At the ML-r²SCAN level, the AsP (111) surface (P213) (from the bulk band edges) shows an ionization potential of 5.4 eV.
According to ML-r²SCAN, Ga5O12Tl3 (Cm) has an electronic permittivity by r2SCAN of 4.9.
At the ML-r²SCAN level, the (001) surface of Na5AgCl6 (C2/m) shows a surface energy of 0.3 J/m².
At the ML-r²SCAN+rVV10 level, monolayer MoS2 on Cu3Au(111) shows a unrelaxed work of separation of 0.8 J/m².